Task: estimate the ML-DFT-r2SCAN result for amorphous Al63N37 at 2.467 g/cm³ (remark: a learned potential made the glass).
Answer: dielectric constant κ (static) 11

Task: estimate the ML-DFT-r2SCAN result for Sn0.46Ta0.47Si0.07O2.23 glass (remark: a learned potential made the glass).
Answer: dielectric constant κ (static) 15

Task: estimate the ML-DFT-r2SCAN result for aluminum silicon zirconium magnesium oxynitride glass (Al0.37Si0.35Zr0.15Mg0.13O1.332N0.235) (remark: a learned potential made the glass).
Answer: dielectric constant κ (static) 9

Q: What does ML-DFT-r2SCAN give for Zr0.83Si0.11Sr0.06O1.94 glass (remark: a learned potential made the glass)?
A: The dielectric constant κ (static) is 20.